Values estimated by a neural network for known or invented materials (not simulated directly):

ML-r2SCAN+U gives Mg₂ZrCr₂In₂Ni₃O₁₃ [P1̄] (absolute temperature 300 K) a median heat-carrier lifetime of 24.8 ps.
ML-r2SCAN meta-GGA predicts that HfTi₃N₂S₂ [P3m1] has an ε2 at 1.25 eV excluding the intraband (Drude) term of 31.8.
ML-r2SCAN shifted to the HSE06 gap gives ScTaGe₂O₈ [I4̄m2] an ideal solar conversion efficiency of a 0.5 micron thick PV cell without phonon-assisted absorption of 0.0 %.
ML-r2SCAN+rVV10 gives Ba₃PbSe₄ [Pm3̄m] an energy offset of the second conduction band from the first of 0.06 eV.
ML-r2SCAN meta-GGA gives Nb₃Sn₂B₄ [Cmmm] a ratio of bulk to shear moduli (K/G) of 1.76.
ML-r2SCAN+SOC gives AgNiGaS₃ [P2₁2₁2₁] a spin splitting of the conduction band of 0.3 meV.
ML-HSE06 hybrid DFT predicts that RbAc₂PbI₇Br₂ [R3m] has an estimated smallest direct gap including spin–orbit coupling (SOC) of 3.11 eV.
ML-r2SCAN meta-GGA gives Ti₂Cu₂GeS₄O₃ [C2] a separation of the two highest valence bands in the VBM spin channel of 0.080 eV.
ML-r2SCAN meta-GGA predicts that Sr₂(SO₄)F₂ [C2/c] has a shear-wave speed cs of 2.55 km s⁻¹.
ML-r2SCAN+rVV10 gives the (001) face of Cu₂Ga₂Te₃Se [C2] (from the bulk band edges) an E_vac − E_CBM of 4.13 eV.
ML-HSE06 hybrid DFT gives SrCaHf₂O₆ [Pmc2₁] a below-gap reflectance of 0.107.
ML-r2SCAN meta-GGA predicts that Hf₆OS [R3̄] has an unscreened Drude plasma energy of 2.23 eV.
ML-r2SCAN shifted to the HSE06 gap gives LiCuTe [R-3m] a n at 589 nm of 3.05.
ML-r2SCAN+U predicts that Mn₂CrV₃(PO₄)₆ [P1] has a net magnetic moment μ of 0.068 Bohr magnetons per atom.
ML-r2SCAN+rVV10, against HSE06's band edges gives a lithium interstitial defect in MgHg₂Cd₂Te₅ [I4̄m2] a deepest defect energy level (above the VBM or below the CBM, whichever is closer) of 0.100 eV.
ML-r2SCAN meta-GGA predicts that Pt3Ga2Sb [Cmcm] has an ε2 at 1.25 eV excluding the intraband (Drude) term of 23.7.